Estimated by a model fitted to DFT

When monoclinic CoGe(110) deposited on monoclinic Ga4GeO8(001) is calculated with surrogate r2SCAN+rVV10 (remark: this method failed a lab check: work of separation), the work of separation is 1.45 J/m².
When Cmc21 Rb2Se3(010) on I4/mmm RbAgO(110) is calculated with surrogate r2SCAN+rVV10, the work of separation is 0.36 J/m².
We ran surrogate r2SCAN+rVV10 on monoclinic CoGe(001) deposited on chalcopyrite CaGeN2(001) (remark: this method failed a lab check: work of separation) and found that its work of separation is 2.39 J/m².
When cubic Sc3InN(110) deposited on orthorhombic LaCrO3(100) is calculated with surrogate r2SCAN+rVV10 (remark: this method failed a lab check: work of separation), the work of separation is 2.62 J/m².
When D022 NbGa3(001) deposited on hexagonal Zr(10-10) is calculated with surrogate r2SCAN+rVV10, the work of separation is 3.55 J/m².
We ran surrogate r2SCAN+rVV10 on rock-salt LaBi(100) deposited on hexagonal BaAg5(11-21) and found that its work of separation is 1.11 J/m².
We ran surrogate r2SCAN+rVV10 on TiB(210) covered by Mo(110) (remark: this method has passed no lab check, and failed one on pairs that react) and found that its work of separation is 4.79 J/m².
We ran surrogate r2SCAN+rVV10 on cubic La2Hf2O7(110) deposited on tetragonal BaSrTi2O6(100) [perovskite (110)] and found that its work of separation is 0.78 J/m².
We ran surrogate r2SCAN+rVV10 on TiSi2(111) (Fddd) deposited on tetragonal Ta2Ni(211) and found that its work of separation is 4.65 J/m².
When trigonal Nd2O2S(0001) deposited on tetragonal Tb2O2Te(101) is calculated with surrogate r2SCAN+rVV10, the work of separation is 0.96 J/m².
We ran surrogate r2SCAN+rVV10 on orthorhombic Ca2Ge(100) deposited on cubic BP(110) and found that its work of separation is 1.12 J/m².
We ran surrogate r2SCAN+rVV10 on Fddd Sc2Te3(001) on Fd-3m Ge(100) and found that its work of separation is 0.7 J/m².
When F-43m AgI(110) on Pnnm InS(100) is calculated with surrogate r2SCAN+rVV10, the work of separation is 0.15 J/m².
We ran surrogate r2SCAN+rVV10 on hexagonal Co(10-10) deposited on cubic YN(100) (remark: this method failed a lab check: work of separation) and found that its work of separation is 1.47 J/m².
We ran surrogate r2SCAN+rVV10 on Pm-3m ScPd3(111) on P63/mmc WSe2(0001) (remark: this method failed a lab check: work of separation) and found that its work of separation is 1.17 J/m².
We ran surrogate r2SCAN+rVV10 on Sn-ended Zr2SnC(0001) covered by In(101) (remark: this method has passed no lab check, and failed one on pairs that react) and found that its work of separation is 1.42 J/m².